Estimates from a network trained on simulations for possibly hypothetical materials.

Formula	Space group	Case	Method	Remark	E(1-/0) - E_VBM [eV]
NaBaSiO3(OH)	P21	N on O's site	ML-r2SCAN with HSE06 band edges	further charges may be stable	2.38
AgAlSe2	I-42d, #122	antisite Se on the Al sublattice	ML-r2SCAN+rVV10 with HSE06 band edges	further charges may be stable	1.18